Machine-learning estimates for real and hypothetical materials

When the samarium telluride Sm₂Te₅ (space group Cmcm, orthorhombic) is calculated with ML-PBEsol + SOC, the bulk resistivity at room temperature is 23.7 μΩ·cm.

When NbHf intermetallic (space group Pm-3m, cubic) is calculated with ML-r2SCAN, the bulk resistivity at room temperature is 29.4 μΩ·cm.